Cu<sub>3</sub>CaSe<sub>3</sub> (space group R-3) | ML-r2SCAN+rVV10 | permittivity at 633 nm (ε1) 4
GaRbCs<sub>2</sub>As<sub>2</sub> (space group Ibam) | ML-r2SCAN with spin–orbit coupling | conduction spin splitting 0 meV
Al<sub>7</sub>SbSe<sub>5</sub>S<sub>7</sub> (space group P4/mbm) | ML-hybrid DFT (HSE06) | birefringence 0.08
LiScAu4O8 (space group F-43m) | ML-DFT (r2SCAN) | total infrared intensity 7702 km/mol
SrV2O4 (space group I41/amd) | ML-hybrid DFT (HSE06) | electronic polarisability 11 Å³ per formula unit
W<sub>3</sub>V<sub>8</sub>Ti (space group P3m1) | ML-DFT (r2SCAN) | states at Fermi level with spin-orbit coupling 0.51 per eV per atom
AuMo<sub>2</sub>Pd<sub>9</sub> (space group P4/mmm) | ML-DFT (r2SCAN) | estimated band gap with spin-orbit coupling 0.0 eV
RhGaNiO<sub>4</sub> (space group Imma), T = 300 K | ML-DFT (r2SCAN) | lattice thermal conductivity in 100 nm grains 18 W/(m K)
HgLa<sub>4</sub>Te<sub>3</sub> (space group Pa-3) | ML-DFT (r2SCAN) | universal anisotropy index 1.5
In<sub>6</sub>AlRhBa<sub>2</sub>(010) slab (space group Immm) | ML-DFT (r2SCAN) | tensile surface stress averaged over directions 0.6 N/m
Cr<sub>3</sub>TiC<sub>3</sub> (space group Pm-3m) | ML-DFT (r2SCAN) | states at the Fermi level 0.44 per eV per atom
InCrSc<sub>2</sub>C (space group P4/mmm) | ML-DFT (r2SCAN) | mean field temperature 1028 K
Al<sub>2</sub>SbAs (space group P-4m2) | ML-hybrid DFT (HSE06) | estimated least direct gap with spin-orbit coupling 1.1 eV
N<sub>10</sub>H<sub>14</sub> (space group P2<sub>1</sub>/c) | ML-r2SCAN+rVV10 shifted to the HSE06 gap | birefringence at 589 nm 0.16
inverse spinel nickel aluminum oxide (space group Imma) | ML-r2SCAN+U shifted to the HSE06 gap | onset of direct absorption at 1 per μm 5.0 eV
TaGaAgLaO<sub>6</sub> (space group P2<sub>1</sub>) | ML-DFT (r2SCAN) | gap slope with pressure 11 meV/GPa